Rough figures, taken from calculations and perturbed at random

The Sc_Si substitutional defect with C occupying one Si site as its nearest neighbour in 4H-SiC was studied in approximate HSE06, where its stabilization energy of the pair in C_Si(0) + Sc_Si(0) → C_Si–Sc_Si(0) equals 0.91 eV.
Within approximate HSE06, Mg in place of one Hf atom next to Y on the Hf site in polar orthorhombic HfO2 (remark: the host may rearrange around Mg_Hf(0)) is found to have a binding energy (positive if they attract) (between neutral defects) of 0.94 eV.
Within approximate HSE06, Al on Y's site next to N on O's site in C-type Y2O3 is found to have an association energy for Al_Y(0) + N_O(0) → Al_Y–N_O(0) of 0.89 eV.
Within approximate r2SCAN, Be(B) diffusing via V(B) [-4] in BN (zinc-blende) (remark: The guest and the vacancy have formal charges of one sign, so they may repel, and be kept together only by the definition) is found to have a hopping barrier for long-range diffusion (in all three dimensions) of 3.51 eV.
Within approximate HSE06, a nearest-neighbor pair of a F atom at an interstitial site and a missing Ga atom in wurtzite GaN (remark: v_Ga–F_i(0) can rearrange into a lower defect; v_Ga–F_i can rearrange into a lower defect; F_i can rearrange into a lower defect) is found to have a binding energy, neutral complex from neutral partners of 3.29 eV.
A C_O substitution paired with indium at a gallium site in β-Ga2O3 was studied in approximate HSE06 (remark: the host may rearrange around C_O–In_Ga(+2)), where its transition level below conduction band (+3/+2) equals 1.76 eV.
Within approximate HSE06, a nearest-neighbor pair of phosphorus replacing a silicon atom and carbon on the silicon site in low quartz (SiO2) is found to have a binding energy in the neutral charge state of 0.9 eV.
Within approximate HSE06, Al on Ge's site next to Al on Ge's site in rutile GeO2 [P42/mnm] is found to have a binding energy associated with Al_Ge(-1) + Al_Ge(0) → Al_Ge–Al_Ge(-1) of 0.31 eV.